Estimates for ideal, clean interfaces

Within ML-estimated r²SCAN+rVV10, Pb$_3$O$_4$(100) (Pbam)/NaBr(110) (Fm$\bar{3}$m) is found to have a work of separation of 0.42 J/m².
TiGa$_3$(001) (I4/mmm)/ZnAs(100) (Pbca) was studied in ML-estimated r²SCAN+rVV10 (remark: this method failed a lab check: work of separation), where its work of separation equals 1.62 J/m².
Within ML-estimated r²SCAN+rVV10, SrMg$_2$Sb$_2$(0001) (P$\bar{3}$m1)/Ge(110) (Fd$\bar{3}$m) is found to have a work of separation of 0.92 J/m².
Within ML-estimated r²SCAN+rVV10, NbN(100) (Fm$\bar{3}$m)/CoSn$_2$(101) (I4/mcm) is found to have a work of separation of 1.42 J/m².
Rb$_2$PbCl$_6$(111) (Fm$\bar{3}$m)/Pd$_3$P$_2$S$_8$(0001) (P$\bar{3}$m1) was studied in ML-estimated r²SCAN+rVV10, where its work of separation equals 0.1 J/m².
Within ML-estimated r²SCAN+rVV10, Fd-3m ScNi2(100) on R-3c Ga2O3(10-11) (remark: this method failed a lab check: work of separation) is found to have a work of separation of 4.06 J/m².
Within ML-estimated r²SCAN+rVV10, CuS$_2$(100) (Pa$\bar{3}$)/CuAu(110) (P4/mmm) is found to have a work of separation of 1.24 J/m².
Within ML-estimated r²SCAN+rVV10, Fm-3m Co2MnGa(100) on I4/mmm Ca4As2O(001) (remark: this method failed a lab check: work of separation) is found to have a work of separation of 1.61 J/m².
Within ML-estimated r²SCAN+rVV10, Mo$_3$Si(100) (Pm$\bar{3}$n)/Pt$_2$Si(101) (I4/mmm) is found to have a work of separation of 3.79 J/m².
Within ML-estimated r²SCAN+rVV10, AlP(100) (F$\bar{4}$3m)/BaO(100) (Fm$\bar{3}$m) is found to have a work of separation of 1.66 J/m².
Fm-3m Au(110) on I41/a SrMoO4(101) was studied in ML-estimated r²SCAN+rVV10 (remark: this method failed a lab check: work of separation), where its work of separation equals 0.55 J/m².
Within ML-estimated r²SCAN+rVV10, Ag(111) (Fm$\bar{3}$m)/LaPt$_2$(111) (Fd$\bar{3}$m) is found to have a work of separation of 2.43 J/m².
NiSi(210) covered by Ni(001) was studied in ML-estimated r²SCAN+rVV10 (remark: this method has passed no lab check, and failed one on pairs that react), where its work of separation equals 4.16 J/m².
NiAs(10$\bar{1}$1) (P6$_3$/mmc)/Fe$_3$Al$_2$Si$_4$(001) (Cmcm) was studied in ML-estimated r²SCAN+rVV10, where its work of separation equals 3.52 J/m².
Within ML-estimated r²SCAN+rVV10, Ag(110) (Fm$\bar{3}$m)/V$_3$Ge(110) (Pm$\bar{3}$n) is found to have a work of separation of 3.04 J/m².
Within ML-estimated r²SCAN+rVV10, Ni$_2$Ge(100) (Pnma)/TmMg(110) (Pm$\bar{3}$m) is found to have a work of separation of 3.28 J/m².
Pt$_2$Si(100) (I4/mmm)/KF(100) (Fm$\bar{3}$m) was studied in ML-estimated r²SCAN+rVV10 (remark: this method failed a lab check: work of separation), where its work of separation equals 0.41 J/m².
Within ML-estimated r²SCAN+rVV10, baddeleyite-structured ZrO$_2$($\bar{1}$11) covered by Ni(111) (remark: this method failed a lab check: a work of adhesion's change between two substrates) is found to have a work of separation of 1.47 J/m².
Ti$_2$AlC(0001) (P6$_3$/mmc)/YSi$_2$(11$\bar{2}$0) (P6/mmm) was studied in ML-estimated r²SCAN+rVV10, where its work of separation equals 3.21 J/m².
Within ML-estimated r²SCAN+rVV10, P213 PdGa(100) on Pm-3m Cu3Au(100) is found to have a work of separation of 2.87 J/m².
Within ML-estimated r²SCAN+rVV10, MoP$_2$(010) (Cmc2$_1$)/RuAl$_2$(101) (Fddd) (remark: this method failed a lab check: work of separation) is found to have a work of separation of 2.17 J/m².
TaN-ended Ta$_2$N($\bar{1}$2$\bar{1}$1) covered by Ir(001) was studied in ML-estimated r²SCAN+rVV10 (remark: this method has passed no lab check, and failed one on pairs that react), where its work of separation equals 6.02 J/m².
Within ML-estimated r²SCAN+rVV10, Fe$_3$Si(111) (Fm$\bar{3}$m)/NbAs(103) (I4$_1$md) is found to have a work of separation of 3.1 J/m².
Within ML-estimated r²SCAN+rVV10, TiAl(110) (P4/mmm)/Zr$_2$Ni(101) (I4/mcm) is found to have a work of separation of 2.99 J/m².
Within ML-estimated r²SCAN+rVV10, Cmcm ScGe2(010) on Cmcm YSi(001) is found to have a work of separation of 2.11 J/m².
MoSi-ended Mo$_3$Si(001) covered by Pt(111) was studied in ML-estimated r²SCAN+rVV10 (remark: this method has passed no lab check, and failed one on pairs that react), where its work of separation equals 4.85 J/m².
Within ML-estimated r²SCAN+rVV10, ZrSi$_2$(021) (Cmcm)/Pb$_2$ZrTiO$_6$(100) (I4mm) [perovskite (110)] (remark: this method failed a lab check: work of separation) is found to have a work of separation of 1.7 J/m².
Within ML-estimated r²SCAN+rVV10, Sc$_5$Si$_3$(10$\bar{1}$0) (P6$_3$/mcm)/TiAl(110) (P4/mmm) is found to have a work of separation of 2.77 J/m².
Pd$_{13}$Te$_3$(100) (Fd$\bar{3}$m)/CoAl(100) (Pm$\bar{3}$m) was studied in ML-estimated r²SCAN+rVV10, where its work of separation equals 4.27 J/m².
WC(10$\bar{1}$0) (P$\bar{6}$m2)/ZrO$_2$(110) (P2$_1$/c) was studied in ML-estimated r²SCAN+rVV10 (remark: this method failed a lab check: work of separation), where its work of separation equals 1.3 J/m².
Within ML-estimated r²SCAN+rVV10, K$_2$O(110) (Fm$\bar{3}$m)/ZnO(0001)A (P6$_3$mc) is found to have a work of separation of 1.5 J/m².
Zr(0001) (P6$_3$/mmc)/KLaTe$_2$(0001) (R$\bar{3}$m) was studied in ML-estimated r²SCAN+rVV10 (remark: this method failed a lab check: work of separation), where its work of separation equals 0.47 J/m².